Machine-learning estimates, not calculations

Formula	Space group	System	Theory	Remark	Result
crystalline InGaZnO4, with Ga and Zn ordered in rows	-	Ga substituting for Zn as a nearest neighbour of Na substituting for Ga	ML-estimated HSE06	-	binding energy for E_F pinned at mid-gap 0.83 eV
cubic Y2O3	-	C on Y's site next to P on O's site	ML-HSE06	shallow levels aren't counted	+8/+6 level relative to the VBM 0.59 eV
CdTe	F-43m	interstitial W diffusion, zinc-blende, charge +3	surrogate HSE06	-	migration barrier 1.28 eV
m-ZrO2	-	V_Zr vacancy beside a Sb_Zr substitution	ML-predicted HSE06	shallow levels aren't counted	ε(0/-3) referenced to the valence band edge 1.81 eV
bulk 2H-WS2	-	C interstitial directly beside substitutional As on the S site	surrogate HSE06	shallow levels aren't counted	+1/0 thermodynamic level below the CBM 0.33 eV
SnO	-	interstitially diffusing W with charge +3, tetragonal	ML-r2SCAN	-	long-range migration barrier 1.29 eV
bulk 2H-MoS2	-	complex of substitutional Ca on the Mo sublattice and Re replacing a Mo atom	ML-predicted HSE06	-	binding energy (positive if they attract) (Ca_Mo(-1) + Re_Mo(+1) → Ca_Mo–Re_Mo(0)) 0.71 eV
wurtzite ZnO	-	one Al atom in place of a host Zn atom directly beside substitutional Re on the Zn site	ML-estimated HSE06	shallow levels aren't counted	+4/+3 level, VBM-referenced 0.71 eV
β-Ga2O3	-	first-neighbour pair formed by the Cl_i defect and a single Co interstitial	ML-HSE06	-	charge-conserving binding energy for Cl_i(-1) + Co_i(+1) → Cl_i–Co_i(0) 0.79 eV
HfO2	-	C substituting Hf and migrating via a Hf vacancy, q = -4, monoclinic	estimated HSE06	-	diffusion barrier 3.84 eV
bixbyite In2O3	Ia-3	S on O's site next to interstitial vanadium (V, which isn't a vacancy)	surrogate hybrid DFT (HSE06)	-	pair binding energy (Fermi level at the conduction band minimum, positive if bound) 0.22 eV
HfZrO4	Pc	single Mn interstitial in the first coordination shell of Sc occupying one Hf site, an ordered alloy	estimated HSE06	shallow levels aren't counted	transition level for +2/+1 relative to the VBM 2.36 eV
zinc-blende GaAs	-	V_Ga vacancy beside a F atom occupying an As site	ML-estimated HSE06	-	fixed-charge binding energy (q = 0) 2.52 eV
θ-Al2O3	-	Cu on Al's site next to interstitial Fe	ML-estimated HSE06	shallow levels aren't counted	transition level above valence band (-1/-2) 5.69 eV
α-quartz SiO2	-	Ba_Si-Se_O pair	ML-HSE06	-	binding energy (positive if they attract) (Ba_Si(0) + Se_O(+1) → Ba_Si–Se_O(+1)) 4.79 eV
SiC	-	Si-site Cd with an adjacent Si vacancy with charge -2, 4H	ML-estimated r2SCAN	-	migration barrier 3.69 eV
TiO2	I41/amd	Zn_Ti + V_Ti complex in the -6 charge state, anatase	estimated r2SCAN	-	migration barrier 2.05 eV
wurtzite GaN	P63mc	Na on Ga's site next to Re on Ga's site	estimated HSE06	-	binding energy (positive if they attract) (Na_Ga(-1) + Re_Ga(+2) → Na_Ga–Re_Ga(+1)) 2.33 eV
MgO	Fm-3m	As(O) diffusing via V(O), q = -1, rock-salt	surrogate r2SCAN	-	rate-limiting migration barrier 4.69 eV
antiferrodistortive SrTiO3	-	P atom occupying a Ti site beside N substituting for O	ML-predicted HSE06	shallow levels aren't counted	transition level above valence band (+4/+3) 1.61 eV
zinc-blende SiGe	-	extra, interstitial F atom beside a Pt_Ge substitution, an ordered alloy	ML-estimated HSE06	shallow levels aren't counted	position of the +1/-1 level above the VBM 0.36 eV
wurtzite AlN	-	H at an interstitial site as a nearest neighbour of one Li atom in an interstitial position	ML-estimated HSE06	shallow levels aren't counted	energy of the +2/0 transition below the conduction band bottom 3.01 eV
CuAu-I ordered InGaAs2	-	Si on In's site next to W on Ga's site, an ordered alloy	ML-estimated HSE06	-	energy released by the reaction Si_In(+1) + W_Ga(+1) → Si_In–W_Ga(+2) -0.27 eV
diamond	-	S on C's site next to Ti on C's site	ML-predicted HSE06	-	binding energy with the Fermi level at mid-gap 0.97 eV